* YMn3Ga7Te3S12 [P21]: ML-DFT (r2SCAN) elastic shear modulus 21.6 GPa
* Cu7Sb [P21/m], neutral antimony-site vacancy (V_Sb), Sb-rich: ML-r2SCAN+rVV10 defect formation enthalpy ΔHf 0.92 eV
* Au(111) on La2SiO5(−101) (X1 oxyorthosilicate structure): ML-r2SCAN+rVV10 with HSE06 band edges n-type barrier height 3.69 eV
* β-Al0.75In0.5Ga0.75O3/β-(AlxGa1−x)2O3 (x = 0.375) interface, (−201) orientation, at the in-plane lattice constant of β-Al0.75Ga1.25O3: an ML model of a dielectric-dependent hybrid + SOC (remark: this method failed a lab check) conduction band offset of β-Al0.75Ga1.25O3 with respect to β-Al0.75In0.5Ga0.75O3 0.50 eV
* Bi [C2/m], dilute Rh solute: ML-r2SCAN+rVV10 E_sol relative to the pure solute element 0.68 eV
* Bi2GeO5 [C2/c]: ML-DFT (r2SCAN) total (electronic + ionic) dielectric constant 35.1
* Mg3Sc4Zn6B2N12 [P-1]: ML-DFT (r2SCAN) total (electronic + ionic) dielectric constant 21.7
* YZnGe [P-6m2], (11-20) surface: ML-RPBE DFT-RPBE CH3 adsorption energy 0.42 eV